MnSc3N4 [Cmcm, No. 63]
functional: ML-r²SCAN+rVV10
cohesive energy (E_coh): 6.23 eV per atom